Crystal  Symmetry  Method  Result
Hf2CuSi2  No. 12  ML-r²SCAN  plasma frequency 3.36 eV
Mg4Fe2Ni3Pd6  No. 63  ML-r²SCAN  plasma frequency 4.13 eV
BaEr3Mn36Al4  P2/c  ML-r²SCAN  plasma frequency 1.11 eV
Y9Hf4Ti16In3  No. 160  ML-r²SCAN  plasma frequency 1.39 eV
NaB2Co3  P4/mmm  ML-r²SCAN  plasma frequency 3.33 eV
CaV8Ni5GeC2  No. 44  ML-r²SCAN  plasma energy in r2SCAN 1.66 eV
MnAg  No. 67  ML-r2SCAN, from the Fermi surface  mean plasma frequency 4.89 eV
BaSr4Y2Al5In2  Cmmm  ML-r²SCAN  plasma frequency 2.52 eV
MgRh2  No. 194  ML-r²SCAN  plasma frequency 4.86 eV
Sr8La16Pt4Rh3Au2  Cc  ML-r2SCAN+rVV10  plasma frequency 1.41 eV
ZrNi5C3  C2/m  ML-r²SCAN  plasma frequency 3.03 eV
V3Cr3Ge2  No. 160  ML-r²SCAN  plasma frequency 2.52 eV